{"formula": "cubic Cu3Lu5O36V10", "sg": "I213", "xc": "ML-r2SCAN+U", "formation energy [eV per atom]": -2.60}
{"formula": "tetragonal ScSn2Zn(212) surface", "sg": "P4/mmm", "xc": "ML-r2SCAN", "surface energy σ [J/m²]": 0.59}
{"formula": "Zn2Si3O8", "sg": "P4332", "case": "(110) surface", "xc": "ML-r2SCAN", "valence band maximum below the vacuum level [eV]": 7.29}
{"formula": "trigonal calcium magnesium nitride (0001)/cubic lead selenide (110) heterostructure", "xc": "ML-r2SCAN+rVV10 with HSE06 band edges", "ΔEv (CaMg2N2 relative to PbSe) [eV]": -0.01}
{"formula": "amorphous Fe56Si28Al11B5", "xc": "ML-r2SCAN", "remark": "a learned potential made the glass", "dens. [g/cc]": 6.02}
{"formula": "monoclinic O3Sr2(10-1) surface", "sg": "P21/c", "xc": "ML-r2SCAN", "surface energy σ [J/m²]": 0.64}
{"formula": "cubic FeInY3", "sg": "Pm-3m", "xc": "ML-r2SCAN", "modulus of rigidity (G) [GPa]": 33.7}
{"formula": "titanium aluminide (101) coating on La-terminated X1 oxyorthosilicate-structured lanthanum oxyorthosilicate (010)", "xc": "ML-r2SCAN+rVV10 with HSE06 band edges", "electron injection barrier [eV]": 1.69}